CaSO$_{4}$ (space group Cm), sulfur-on-calcium antisite defect, in the growth that favours it most
functional: ML-r²SCAN with HSE06 band edges
remark: further charges may be stable
formation energy with Fermi level in mid gap: 2.29 eV

Ba$_{5}$SrTe$_{6}$ (space group C2/m), vacancy on the tellurium sublattice, in the growth that favours it most
functional: ML-r²SCAN+rVV10 with HSE06 band edges
remark: further charges may be stable
formation energy with Fermi level in mid gap: -0.48 eV

Cu$_{2}$YAlTe$_{4}$ (space group I$\bar{4}$2m), lithium interstitial
functional: an ML model of the study of a defect (r²SCAN, against HSE06's band edges)
remark: further charges may be stable
defect's formation energy in mid-gap, under the growth that favours it: 0.98 eV

wurtz-stannite Li$_{2}$CdSiS$_{4}$, substitutional phosphorus impurity at the sulfur site
functional: an ML model of the study of a defect (r²SCAN+rVV10, against HSE06's band edges)
remark: further charges may be stable
defect's formation energy in mid-gap, under the growth that favours it: 1.40 eV

MgZrO3 (space group R3c), interstitial H
functional: an ML model of the study of a defect (r²SCAN, against HSE06's band edges, with one trapped carrier's self-interaction removed)
remark: further charges may be stable
defect's formation energy in mid-gap, under the growth that favours it: 0.94 eV

Lu$_{3}$AlO$_{6}$ (space group Cmc2$_{1}$), chlorine interstitial
functional: an ML model of the study of a defect (r²SCAN, against HSE06's band edges)
remark: further charges may be stable
defect's formation energy in mid-gap, under the growth that favours it: 4.31 eV

zinc blende AlSb, substitutional nitrogen impurity at the antimony site, in the growth that favours it most
functional: ML-r²SCAN+rVV10 with HSE06 band edges
remark: further charges may be stable
formation energy with Fermi level in mid gap: 3.01 eV

Sr$_{3}$As$_{4}$ (space group Fdd2), substitutional carbon impurity at the arsenic site, in the growth that favours it most
functional: ML-r²SCAN+rVV10 with HSE06 band edges
remark: further charges may be stable
formation energy with Fermi level in mid gap: 3.32 eV

Ca3Al2N4 (space group C2/c), interstitial H, in the growth that favours it most
functional: ML-r²SCAN with HSE06 band edges
remark: further charges may be stable
formation energy with Fermi level in mid gap: 1.07 eV

InP (space group F-43m), interstitial Mg
functional: an ML model of the study of a defect (r²SCAN, against HSE06's band edges)
remark: further charges may be stable
defect's formation energy in mid-gap, under the growth that favours it: 1.11 eV

HgZnTeSe (space group R3m), mercury-on-zinc antisite defect, in the growth that favours it most
functional: ML-r²SCAN+rVV10 with HSE06 band edges
remark: further charges may be stable
formation energy with Fermi level in mid gap: 0.02 eV

K$_{2}$PtTe$_{2}$ (space group Cmc2$_{1}$), palladium interstitial
functional: an ML model of the study of a defect (r²SCAN+rVV10, against HSE06's band edges)
remark: further charges may be stable
defect's formation energy in mid-gap, under the growth that favours it: 0.98 eV

C$_{12}$H$_{21}$NO$_{4}$ (space group P1), nitrogen-on-carbon antisite defect, in the growth that favours it most
functional: ML-r²SCAN with HSE06 band edges
remark: further charges may be stable
formation energy with Fermi level in mid gap: 1.38 eV

RuTe$_{2}$ (space group Pnnm), hydrogen interstitial, in the growth that favours it most
functional: ML-r²SCAN with HSE06 band edges
remark: further charges may be stable
formation energy with Fermi level in mid gap: 1.67 eV

LuBiO$_{3}$ (space group C2/c), substitutional fluorine impurity at the oxygen site, in the growth that favours it most
functional: ML-r²SCAN with HSE06 band edges
remark: further charges may be stable
formation energy with Fermi level in mid gap: -0.04 eV

ZnBe$_{4}$Se$_{4}$S (space group P2$_{1}$), sulfur self-interstitial, in the growth that favours it most
functional: ML-r²SCAN+rVV10 with HSE06 band edges
remark: further charges may be stable
formation energy with Fermi level in mid gap: 3.11 eV

CuVO$_{3}$ (space group R$\bar{3}$), substitutional fluorine impurity at the oxygen site, in the growth that favours it most
functional: ML-r²SCAN with HSE06 band edges
remark: further charges may be stable
formation energy with Fermi level in mid gap: 0.58 eV

PtS (space group P4$_{2}$/m), zinc interstitial
functional: an ML model of the study of a defect (r²SCAN, against HSE06's band edges)
remark: further charges may be stable
defect's formation energy in mid-gap, under the growth that favours it: 2.00 eV

CaGeSe$_{2}$ (space group Pmc2$_{1}$), selenium self-interstitial, in the growth that favours it most
functional: ML-r²SCAN with HSE06 band edges
remark: further charges may be stable
formation energy with Fermi level in mid gap: 1.50 eV

Ag$_{2}$CdSiTeS$_{3}$ (space group Cm), substitutional ruthenium impurity at the silver site
functional: an ML model of the study of a defect (r²SCAN, against HSE06's band edges)
remark: further charges may be stable
defect's formation energy in mid-gap, under the growth that favours it: 2.57 eV

Ca$_{4}$Au$_{2}$Si$_{2}$O$_{11}$ (space group Pna2$_{1}$), tantalum interstitial, in the growth that favours it most
functional: ML-r²SCAN with HSE06 band edges
remark: further charges may be stable
formation energy with Fermi level in mid gap: 5.82 eV

Zn3BeO4 (space group Pmn21), Ti on Zn's site, in the growth that favours it most
functional: ML-r²SCAN with HSE06 band edges
remark: further charges may be stable
formation energy with Fermi level in mid gap: -0.81 eV

YCrS$_{3}$ (space group P2$_{1}$/m), vacancy on the sulfur sublattice, in the growth that favours it most
functional: ML-r²SCAN+rVV10 with HSE06 band edges
remark: further charges may be stable
formation energy with Fermi level in mid gap: 1.37 eV

Li3Zn2Be8B3O16 (space group P-4), B vacancy, in the growth that favours it most
functional: ML-r²SCAN with HSE06 band edges
remark: further charges may be stable
formation energy with Fermi level in mid gap: 2.19 eV